Properties predicted by machine learning for real and hypothetical materials (not simulated directly)

* CaAuAs2O8 (P21/c), at 300 K: ML-r2SCAN+U thermal-conductivity-weighted median phonon lifetime 7.0 ps
* ScTaV2O6 (R3), at 300 K: ML-r2SCAN+U thermal-conductivity-weighted median phonon lifetime 22.3 ps
* NiGeO3 (Pbcn), at 300 K: ML-r2SCAN meta-GGA thermal-conductivity-weighted median phonon lifetime 12.2 ps
* Cu2S (Pnma), at 300 K: ML-r2SCAN+rVV10 thermal-conductivity-weighted median phonon lifetime 2.66 ps
* Sr3GaP3 (Cmce), at 300 K: ML-r2SCAN+rVV10 thermal-conductivity-weighted median phonon lifetime 18.0 ps
* Na4P2Se6 (P1), at 300 K: ML-r2SCAN+rVV10 thermal-conductivity-weighted median phonon lifetime 5.3 ps
* Cs2Pa2GeS4 (Fddd), at 300 K: ML-r2SCAN meta-GGA thermal-conductivity-weighted median phonon lifetime 13.7 ps
* NdFe4I9O30 (P41212), at 300 K: ML-r2SCAN+U thermal-conductivity-weighted median phonon lifetime 10.2 ps
* K3VO(CO3)(O2)2 (Cm), at 300 K: ML-r2SCAN meta-GGA thermal-conductivity-weighted median phonon lifetime 3.97 ps
* Pr2TeS2 (P-3m1), at 300 K: ML-r2SCAN+rVV10 thermal-conductivity-weighted median phonon lifetime 12.0 ps
* Li2Ga2TeS3 (C2), at 300 K: ML-r2SCAN meta-GGA thermal-conductivity-weighted median phonon lifetime 42 ps
* Ba9Tm12Cu3Bi16 (I-43d), at 300 K: ML-r2SCAN+rVV10 thermal-conductivity-weighted median phonon lifetime 16.9 ps
* Rb2Co2Se3S (R3), at 300 K: ML-r2SCAN+rVV10 thermal-conductivity-weighted median phonon lifetime 5.9 ps
* Sr3Sb2C (I-4), at 300 K: ML-r2SCAN+rVV10 thermal-conductivity-weighted median phonon lifetime 8.6 ps
* As2S3O12 (P21/c), at 300 K: ML-r2SCAN meta-GGA thermal-conductivity-weighted median phonon lifetime 2.93 ps
* BaBeTe2 (Cm), at 300 K: ML-r2SCAN meta-GGA thermal-conductivity-weighted median phonon lifetime 7.8 ps